Estimates, from a fitted model

Columns: ML-estimated static dielectric constant; ML-estimated forbidden gap [electronvolts]; ML-estimated bulk modulus [GPa]; ML-estimated Debye temperature Θ_D [K]
F9K5Tc is 5.7 3.73 33.2 296
Ag6O10TeV2 is 11.3 2.20 63 216
O3YYb is 18.8 4.48 153 439
MgMnO6Y2 is 16.8 2.47 171 548
Au6Co2Mo4S11Te3 is 11.4 1.01 40.4 180
H2Se4WO12 is 16.1 3.77 30.4 258
BaLaO4Rh is 19.5 1.83 120 356
KCe2Y5ZnSe12 is 15.4 1.69 54 233
BiNdS8V2 is 23.7 1.03 45.8 243
B2C2Mg is 15.4 2.11 142 922
Ga2Ho6O16Sm2Sr is 16.4 5.29 155 421
BeK2O6Pb2 is 11.2 2.15 60 263
Ba2Cu3O15Ta4 is 52 2.34 120 381
NaAsW2O9 is 12.6 3.76 61 328
BeNd8O16Zn3 is 19.2 4.56 136 386
Ho2IrO5 is 15.4 0.70 164 351
Na2Pd(SO4)2 is 5.7 2.42 30.5 306
CoEuO3 is 19.8 1.28 177 441
YTaTiS6 is 45.5 0.79 49.4 279
SrSn0.89Ge0.11O3 is 18.3 4.22 168 514
N6O2P3Sr2Tb is 12.5 4.58 108 478
Ba2Mg0.92Zn0.08WO6 is 18.6 3.63 135 413
FePd2TaO6 is 22.3 1.42 194 413
Cl3NaNi is 5.8 3.33 23.7 229